# A fitted model's guesses for possibly hypothetical materials

K2SiBr6 [Fm-3m, no. 225] / ML-r2SCAN+rVV10 / effective mass of holes: 1.35 m_e
KNa3Er3Be6H25 [P-3, no. 147] / ML-r²SCAN / effective mass of holes: 2.31 m_e
C21H15NO8 [P1, no. 1] / ML-r2SCAN+rVV10 / effective mass of holes: 11.0 m_e
KVH2Cl8 [P-1, no. 2] / ML-r2SCAN+rVV10 / effective mass of holes: 3.6 m_e
Sc2U2Pb4S13 [Imma] / ML-HSE06 with spin-orbit coupling where it matters, averaged at 300 K, over all directions / average hole effective mass (HSE06): 1.06 m_e
C19H20INO3 [P1, no. 1] / ML-r2SCAN+rVV10 / effective mass of holes: 10.8 m_e
LiMo3O4(PO4)3 [P-1] / ML-r2SCAN+U / effective mass of holes: 6.6 m_e
Mg2GeS3 [Pm] / ML-r2SCAN+rVV10 / effective mass of holes: 0.44 m_e